compound & functional & remark & result \\
\hline
amorphous 64WO3-36CaO (mol%) & ML-r2SCAN+rVV10 & a learned potential made the glass & Young's modulus (Y) 42.4 GPa \\
Ag3PSe4(010) [Pmn2_1] deposited on NaErS2(10-11) [R-3m], fit 3 & ML-r2SCAN+rVV10 & this method failed a lab check & work of interfacial separation 0.46 J/m2 \\